# Values estimated by a neural network for possibly hypothetical materials (not simulated directly)

According to ML-r2SCAN+rVV10 with HSE06 band edges, the Al(110)–1L-SnS interface (remark: this method failed a lab check) has an electron injection barrier of 0.75 eV.

At the ML-r2SCAN+rVV10 with HSE06 band edges level, the Pt(100)–1L-h-BN interface (remark: this method failed a lab check) shows an electron injection barrier of 3.86 eV.

According to ML-r2SCAN+rVV10 with HSE06 band edges, the Pd(111)–1L-ZrS₃ interface (remark: this method failed a lab check) has an electron injection barrier of 0.43 eV.

At the ML-r2SCAN+rVV10 with HSE06 band edges level, the TiSe₂–1L-arsenene interface (remark: this method failed a lab check) shows an electron injection barrier of 1.67 eV.

At the ML-r2SCAN+rVV10 with HSE06 band edges level, monolayer Sb2Te3 on Co(0001) (remark: this method failed a lab check) shows an electron injection barrier of -0.35 eV.

According to ML-r2SCAN+rVV10 with HSE06 band edges, monolayer MoS2 on Cu3Au(111) (remark: this method failed a lab check) has an electron injection barrier of 0.50 eV.

According to ML-r2SCAN+rVV10 with HSE06 band edges, monolayer ZrSe2 on Zn(0001) (remark: this method failed a lab check) has an electron injection barrier of 0.25 eV.

At the ML-r2SCAN+rVV10 with HSE06 band edges level, monolayer Bi2Te3 on Bi(0001) (remark: this method failed a lab check) shows an electron injection barrier of -0.73 eV.

At the ML-r2SCAN+rVV10 with HSE06 band edges level, monolayer GaTe on Rh(100) (remark: this method failed a lab check) shows an electron injection barrier of 0.90 eV.

According to ML-r2SCAN+rVV10 with HSE06 band edges, the Ta(111)–1L-ZrSe₂ interface (remark: this method failed a lab check) has an electron injection barrier of 0.41 eV.

At the ML-r2SCAN+rVV10 with HSE06 band edges level, the Pd(111)–1L-WSi₂N₄ interface (remark: this method failed a lab check) shows an electron injection barrier of 1.34 eV.

According to ML-r2SCAN+rVV10 with HSE06 band edges, the Pt(111)–1L-WSe₂ interface (remark: this method failed a lab check) has an electron injection barrier of 1.17 eV.

According to ML-r2SCAN+rVV10 with HSE06 band edges, the TiSe₂–1L-SnO interface (remark: this method failed a lab check) has an electron injection barrier of 3.02 eV.

At the ML-r2SCAN+rVV10 with HSE06 band edges level, the CoSi₂(111)–1L-HfSe₂ interface (remark: this method failed a lab check) shows an electron injection barrier of 0.29 eV.

According to ML-r2SCAN+rVV10 with HSE06 band edges, the Os(0001)–1L-PdS₂ interface (remark: this method failed a lab check) has an electron injection barrier of 0.80 eV.

According to ML-r2SCAN+rVV10 with HSE06 band edges, monolayer Bi2Te3 on IrO2(110) (remark: this method failed a lab check) has an electron injection barrier of -0.32 eV.

At the ML-r2SCAN+rVV10 with HSE06 band edges level, the Rh(100)–1L-PbI₂ interface (remark: this method failed a lab check) shows an electron injection barrier of 1.19 eV.

According to ML-r2SCAN+rVV10 with HSE06 band edges, the Cu₃Au(111)–1L-MoSSe (S side down) interface (remark: this method failed a lab check) has an electron injection barrier of 0.39 eV.

At the ML-r2SCAN+rVV10 with HSE06 band edges level, the Pd(110)–1L-GaSe interface (remark: this method failed a lab check) shows an electron injection barrier of 1.19 eV.

At the ML-r2SCAN+rVV10 with HSE06 band edges level, the MoSi₂(110)–1L-MoSi₂N₄ interface (remark: this method failed a lab check) shows an electron injection barrier of 0.24 eV.

At the ML-r2SCAN+rVV10 with HSE06 band edges level, the In(101)–1L-HfSe₂ interface (remark: this method failed a lab check) shows an electron injection barrier of 0.18 eV.

At the ML-r2SCAN+rVV10 with HSE06 band edges level, the NbS₂–1L-MoSi₂N₄ interface (remark: this method failed a lab check) shows an electron injection barrier of 2.00 eV.

According to ML-r2SCAN+rVV10 with HSE06 band edges, the Mo(111)–1L-GeSe interface (remark: this method failed a lab check) has an electron injection barrier of 1.04 eV.

At the ML-r2SCAN+rVV10 with HSE06 band edges level, monolayer TiS3 on Ti2CCl2 (remark: this method failed a lab check) shows an electron injection barrier of 0.33 eV.

According to ML-r2SCAN+rVV10 with HSE06 band edges, monolayer GaSe on TiSe2 (remark: this method failed a lab check) has an electron injection barrier of 2.05 eV.

According to ML-r2SCAN+rVV10 with HSE06 band edges, the ZrTe₂–1L-MoS₂ interface (remark: this method failed a lab check) has an electron injection barrier of 0.82 eV.

According to ML-r2SCAN+rVV10 with HSE06 band edges, the Pb(111)–1L-SnSe interface (remark: this method failed a lab check) has an electron injection barrier of 0.59 eV.

According to ML-r2SCAN+rVV10 with HSE06 band edges, the HfN(100)–1L-WSSe (S side down) interface (remark: this method failed a lab check) has an electron injection barrier of 0.37 eV.

According to ML-r2SCAN+rVV10 with HSE06 band edges, monolayer antimonene on Pd(100) (remark: this method failed a lab check) has an electron injection barrier of 1.02 eV.

At the ML-r2SCAN+rVV10 with HSE06 band edges level, monolayer InSe on Os(0001) (remark: this method failed a lab check) shows an electron injection barrier of 0.74 eV.

At the ML-r2SCAN+rVV10 with HSE06 band edges level, the PtTe–1L-InSe interface (remark: this method failed a lab check) shows an electron injection barrier of 0.69 eV.

According to ML-r2SCAN+rVV10 with HSE06 band edges, the ZrTe₂–1L-InSe interface (remark: this method failed a lab check) has an electron injection barrier of 0.95 eV.